Machine-learning estimates, not calculations

* monoclinic HfO2, As_O substitution paired with a Ni_Hf substitution: ML-HSE06 (remark: shallow levels aren't counted) ε(+3/+1) above the valence band maximum 2.15 eV
* α-Al2O3, C_Al substitutional defect and As on the Al sublattice side by side: ML-predicted HSE06 (remark: shallow levels aren't counted) -3/-5 charge-state transition energy above the VBM 6.61 eV